Estimates for ideal, clean interfaces

| crystal | method | remark | work of separation [J/m²] |
|---|---|---|---|
| tetragonal WB(112)/L21 Co2FeAl(110) junction | ML-estimated r2SCAN+rVV10 | - | 4.12 |
| bcc Mo(110)/cubic Na2Se(111) junction | ML-estimated r2SCAN+rVV10 | this method failed a lab check: work of separation | 0.63 |